Estimates for ideal, clean interfaces

At the ML-predicted r²SCAN+rVV10 level, rhombohedral RbDyS2(11-20) on rhombohedral KErS2(0001) shows a work of interfacial separation of 0.5 J m⁻². At the ML-predicted r²SCAN+rVV10 level, Pm-3m BaSnO3(100) on Pm-3m RbCaF3(100) shows a work of interfacial separation of 1 J m⁻². At the ML-predicted r²SCAN+rVV10 level, hexagonal Nb3S4(10-10) on hexagonal CaP(10-10) (remark: this method failed a lab check: work of separation) shows a work of interfacial separation of 1.6 J m⁻². At the ML-predicted r²SCAN+rVV10 level, Im-3m Na(100) on P63/mmc NiAs(10-10) shows a work of interfacial separation of 1.5 J m⁻².